Estimates, from a fitted model

# ML-estimated heat of formation [eV/at.]; ML-estimated volume per atom [Å³]; ML-estimated linear coefficient of thermal expansion [10⁻⁶/K]; ML-estimated bulk modulus [GPa]; ML-estimated heat conductivity [W/(m K)]
Tl(AgTe)₂: -0.16 27 25 32.6 4.89
LiAlF₄: -3.72 10.3 14 77 7.0
Cu₂Zn₃: -0.13 13.3 19 122 96
Ba₃N₂: -0.67 28 16 36.7 1.12
DySe: -2.08 23 13 84 20.8
Zr3Te: -0.65 22 10 106 3.36
TaIn₂O₆: -2.41 12.1 5.2 196 9.6
KTcS₄ [I4₁/a]: -0.71 26 32 17.3 1.87
DyO2: -3.36 12.6 10 177 5.2
Ca(BrO₃)₂: -0.78 15.4 34 30.0 1.96
Cs₆Y₄Pd₃I₃₀: -1.23 44 34 10.3 0.427
Cr₁₁Ge₈: -0.11 13.7 17 113 2.38
CrPt₂: -0.21 14.4 10 233 36.1
Zn₃Sb₂SeS₅: -0.62 23 12 35.4 0.95
SrC₂Br₂O₂ [R3c]: -1.47 20 23 19.8 1.40
Ag₅BiH₈: 0.20 12.3 25 44.9 8.0
FeIr₃SO₁₀: -1.16 11.2 5.2 194 7.0
Ag₂FeGeS₄: -0.42 21 6.3 62 0.78
CdO₂: -0.84 12.4 12 131 5.7
SeO: -0.55 18.8 32 18.6 3.74
RbHoPdO3: -2.27 15.5 12 91 2.89
CdZn(SiO₃)₂: -2.55 11.2 7.8 120 3.78
TiY₀.₁B₁.₈₇: -1.03 9.3 7.2 231 68
BeAlB: -0.16 10.1 7.9 136 49.3